These calculated values have been blurred a little, so none is exact

Crystal; System; Functional; Charge-neutral pair binding energy [eV]
monoclinic HfO2; Al on Hf's site next to interstitial H; approximate HSE06; 5.38